Estimated by a model fitted to DFT

We ran surrogate r²SCAN on Ru diffusing interstitially in ZnSe (neutral charge state) and found that its migration barrier is 0.86 eV. We ran ML-predicted HSE on a nearest-neighbor Mo$_\text{Al}$–Co$_\text{i}$ pair in alpha-Al$_{2}$O$_{3}$ (R-3c, No. 167) and found that its pairing energy (Mo$_\text{Al}$[+3] + Co$_\text{i}$[+3] ⇌ (Mo$_\text{Al}$-Co$_\text{i}$)[+6], positive means attraction) is -2.95 eV. When a nearest-neighbor La$_\text{Si}$–Be$_\text{i}$ pair in zircon (ZrSiO$_{4}$) is calculated with surrogate HSE, the pairing energy (La$_\text{Si}$[0] + Be$_\text{i}$[+2] ⇌ (La$_\text{Si}$-Be$_\text{i}$)[+2], positive means attraction) is 0.64 eV. When a nearest-neighbor Mo$_\text{W}$–Re$_\text{W}$ pair in 2H-WSe$_{2}$ is calculated with estimated HSE (remark: shallow levels aren't counted), the (+1/0) CTL above the VBM is 1.06 eV. We ran ML-HSE on a nearest-neighbor Cd$_\text{Sn}$–Y$_\text{Sn}$ pair in α-SnO (P4/nmm, No. 129) (remark: shallow levels aren't counted) and found that its (+1/-1) CTL above the VBM is 0.2 eV. When As diffusing interstitially in LiTaO$_{3}$ (R3c, No. 161) (rhombohedral, 5+ charge state) is calculated with estimated r²SCAN, the migration barrier is 3.06 eV. When Pd on Si's site next to Se on Si's site in diamond cubic Si (Fd-3m) is calculated with ML-estimated HSE, the pairing energy (Pd$_\text{Si}$[0] + Se$_\text{Si}$[+1] ⇌ (Pd$_\text{Si}$-Se$_\text{Si}$)[+1], positive means attraction) is 1.34 eV. We ran ML-HSE on a nearest-neighbor As$_\text{Hf}$–V$_\text{Zr}$ pair in ordered Hf$_{0.5}$Zr$_{0.5}$O$_{2}$ (Pc, No. 7) (alloy in an ordered configuration) and found that its pairing energy (Fermi level at the host's own trapped hole's level, positive means attraction) is 0.61 eV.